Crystal & Functional & Remark & Electron barrier [eV] \\
\hline
α-Al(110) contact on orthorhombic InGaN2(100) [wurtzite (11-20)] & ML-r2SCAN+rVV10 with HSE06 band edges & this method failed a lab check & -0.2 \\
R-3m Sb(0001) on R-3m Bi2Te2S(0001) & ML-r2SCAN+rVV10 with HSE06 band edges & this method failed a lab check & -0.7 \\
hexagonal WN(10-10) contact on hexagonal AlN(10-10), fit 3 & ML-r2SCAN+rVV10 with HSE06 band edges & this method failed a lab check & 3.0 \\
anti-ThCr2Si2-type Gd2BiO2(001) contact on hexagonal WS2(0001) & ML-r2SCAN+rVV10 with HSE06 band edges & this method failed a lab check; 4f levels left out & 0.5 \\
P63/mmc Ru(10-10) on P42/mnm SnO2(100) & ML-r2SCAN+rVV10 with HSE06 band edges & this method failed a lab check & -0.1 \\
cubic CoAl(110) contact on chalcopyrite CuBS2(110) & ML-r2SCAN+rVV10 with HSE06 band edges & this method failed a lab check & 1.3 \\
face-centered cubic Ag(111) contact on orthorhombic Sb2Se3(100) & ML-r2SCAN+rVV10 with HSE06 band edges & this method failed a lab check & 0.2 \\
cubic MgAu(100) contact on cubic GaN(100) & ML-r2SCAN+rVV10 with HSE06 band edges & this method failed a lab check & 0.9 \\
α-Al(110) contact on orthorhombic CaSc2O4(001) & ML-r2SCAN+rVV10 with HSE06 band edges & this method failed a lab check & 1.1 \\
rhombohedral PdCoO2(01-12) contact on half-Heusler NbFeSb(110) & ML-r2SCAN+rVV10 with HSE06 band edges & this method failed a lab check & 0.6 \\
Pa-3 CuS2(100) on Cmcm Gd3NbO7(010) & ML-r2SCAN+rVV10 with HSE06 band edges & this method failed a lab check; 4f levels left out & 2.3 \\
orthorhombic Ag3Sn(100) contact on hexagonal MnTe(10-10) & ML-r2SCAN+rVV10 with HSE06 band edges & this method failed a lab check & 0.7 \\